Surrogate-model predictions

{"formula": "rhombohedral LaAlO3", "sg": "R-3c", "case": "Li on La's site next to a vacancy of Al", "xc": "ML-predicted HSE06", "binding energy (positive if they attract) (Li_La(-1) + v_Al(0) → Li_La–v_Al(-1)) [eV]": 1.11}
{"formula": "HfZrO4", "sg": "Pc", "case": "Ba on Hf's site next to La on Zr's site, an ordered alloy", "xc": "surrogate HSE06", "remark": "shallow levels aren't counted", "transition level above valence band (+2/+1) [eV]": 0.53}
{"formula": "α-Al2O3", "sg": "R-3c", "case": "C on O's site next to Te on O's site", "xc": "ML-HSE06", "binding energy (positive if they attract) (C_O(+3) + Te_O(0) → C_O–Te_O(+3)) [eV]": 2.16}
{"formula": "sinoite (disilicon dinitride oxide)", "case": "pair made of a substitutional Cd impurity at the Si site and a substitutional P impurity at the Si site (Cd_Si–P_Si)", "xc": "ML-predicted HSE06", "binding energy (positive if they attract) (Cd_Si(-2) + P_Si(-1) → Cd_Si–P_Si(-3)) [eV]": -0.46}
{"formula": "monoclinic HfO2", "sg": "P21/c", "case": "C on Hf's site next to interstitial vanadium (V, which isn't a vacancy)", "xc": "ML-HSE06", "remark": "shallow levels aren't counted", "transition level above valence band (-2/-3) [eV]": 4.65}
{"formula": "ZrO2", "sg": "P42/nmc", "case": "N migration by the interstitial mechanism, tetragonal, charge +1", "xc": "surrogate r2SCAN", "migration barrier [eV]": 1.34}
{"formula": "bixbyite indium sesquioxide", "case": "pair made of the Fe interstitial and an In interstitial (Fe_i–In_i)", "xc": "ML-HSE06", "binding energy (positive if they attract) (Fermi level at the host's own trapped hole's level) [eV]": -2.28}
{"formula": "wurtzite zinc monoxide", "case": "diffusion of interstitial Al, charge state +1", "xc": "surrogate r2SCAN", "migration barrier [eV]": 1.14}
{"formula": "HfSiO4", "sg": "I41/amd", "case": "interstitial Be next to interstitial N", "xc": "estimated HSE06", "binding energy (positive if they attract) (Be_i(+2) + N_i(+2) → Be_i–N_i(+4)) [eV]": -1.25}
{"formula": "zinc-blende SiGe", "case": "pair made of a substitutional As impurity at the Ge site and a substitutional B impurity at the Si site (As_Ge–B_Si), ordered arrangement of the alloy atoms", "xc": "ML-estimated HSE06", "binding energy (positive if they attract) (Fermi level at the conduction band's bottom) [eV]": 0.36}
{"formula": "rock-salt magnesium monoxide", "case": "pair made of a substitutional P impurity at the O site and the Ni interstitial (P_O–Ni_i)", "xc": "estimated HSE06", "binding energy (positive if they attract) (P_O(-1) + Ni_i(+1) → P_O–Ni_i(0)) [eV]": 1.28}
{"formula": "alpha-quartz germanium oxide", "case": "pair made of a substitutional C impurity at the O site and a substitutional Sb impurity at the Ge site (C_O–Sb_Ge)", "xc": "estimated HSE06", "remark": "shallow levels aren't counted", "transition level above valence band (0/-1) [eV]": 4.21}
{"formula": "4H-carborundum", "sg": "P6_3mc, no. 186", "case": "pair made of a substitutional P impurity at the C site and the Na interstitial (P_C–Na_i)", "xc": "surrogate HSE06", "binding energy (positive if they attract) (between neutral defects) [eV]": 0.05}
{"formula": "Y2O3", "sg": "Ia-3", "case": "Se migration by the interstitial mechanism, bixbyite, charge +6", "xc": "surrogate HSE06", "migration barrier [eV]": 2.7}
{"formula": "β-Ga2O3", "sg": "C2/m", "case": "Ba on Ga's site next to interstitial O", "xc": "surrogate HSE06", "binding energy (positive if they attract) (Ba_Ga(-1) + O_i(+1) → Ba_Ga–O_i(0)) [eV]": 1.19}
{"formula": "wurtzite GaN", "sg": "P63mc", "case": "interstitial Mn next to interstitial Na", "xc": "surrogate HSE06", "binding energy (positive if they attract) (Mn_i(+3) + Na_i(+1) → Mn_i–Na_i(+4)) [eV]": -1.16}